N replacing S (NS) in Cu$_2$GeS$_3$ (copper germanium sulphide) [Cc] was studied in ML-r2SCAN with HSE06 band edges (remark: further charges may be stable), where its (0/-) level relative to the valence band maximum equals 0.02 eV.